- HfH2 contact to 6H-SiC(0001): ML-r2SCAN interface energy E_int 1.93 J m⁻²
- GdB2 on ZnO(000-1): ML-r2SCAN interface energy E_int -4.69 J m⁻²
- Mo5Si3 contact to BeTe(001): ML-r2SCAN interface energy E_int 1.84 J m⁻²
- Ca5Au2 contact to InAlP2(001): ML-r2SCAN interface energy E_int -1.25 J m⁻²
- NbO on Si(111), with segregated Ga: ML-r2SCAN interface energy E_int -0.30 J m⁻²
- Hf5Ge3 on GaN(10-10): ML-r2SCAN interface energy E_int 0.57 J m⁻²
- PtTe2 contact to BP(110): ML-r2SCAN interface energy E_int 1.47 J m⁻²
- LaPd5 contact to AlGaSb2(110): ML-r2SCAN interface energy E_int -0.54 J m⁻²